formula, symmetry, case, method, result
KGe3P3, C2/m, -, ML-r²SCAN+D4, mean lattice thermal conductivity with one isotope of each element at 300 K by the Boltzmann equation in r2SCAN 3.3 W/(m K)
Er1 La2 Li9 P6, Pnma, -, ML-r²SCAN, mean lattice thermal conductivity with one isotope of each element at 300 K by the Boltzmann equation in r2SCAN 1.96 W/(m K)
Cr1 Rb1 Te2, R-3m, temperature: 300, ML-r²SCAN+rVV10, mean lattice thermal conductivity with one isotope of each element at 300 K by the Boltzmann equation in r2SCAN 4.0 W/(m K)
Ba3 Hf2 O19 Sc8, Fd-3m, -, ML-r²SCAN, mean lattice thermal conductivity with one isotope of each element at 300 K by the Boltzmann equation in r2SCAN 3.6 W/(m K)
AlSe2, P-1, at 300 K, ML-r²SCAN+rVV10, isotopically pure lattice thermal conductivity 5.3 W/(m K)
Sm4N2O3, C2/m, at 300 K, ML-r²SCAN, isotopically pure lattice thermal conductivity 10.1 W/(m K)
Ca1 O8 Sn1 V2, C2/m, at T = 300 K, ML-r²SCAN, isotopically pure lattice thermal conductivity 4.8 W/(m K)
LiSiTe3, P-31m, at 300 K, ML-r²SCAN+rVV10, isotopically pure lattice thermal conductivity 1.37 W/(m K)
NaSi2As3, Cc, at 300 K, ML-r²SCAN, isotopically pure lattice thermal conductivity 1.62 W/(m K)
Ag1 Li1 Se1, P4/mmm, -, ML-r²SCAN+D4, mean lattice thermal conductivity with one isotope of each element at 300 K by the Boltzmann equation in r2SCAN 1.10 W/(m K)
Ba1 N4 P2, P6322, -, ML-r²SCAN+rVV10, mean lattice thermal conductivity with one isotope of each element at 300 K by the Boltzmann equation in r2SCAN 13.3 W/(m K)
Ag2CdP8, P21/c, temperature: 300, ML-r²SCAN+rVV10, mean lattice thermal conductivity with one isotope of each element at 300 K by the Boltzmann equation in r2SCAN 0.83 W/(m K)